Surrogate-model predictions for real and hypothetical materials

ML-r²SCANh run on HgTiO3 (C2/c, monoclinic) finished: E_form = -2.14 eV/atom
ML-r2SCAN meta-GGA run on Co15S32 (C2/m, monoclinic) finished: E_form = -0.41 eV/atom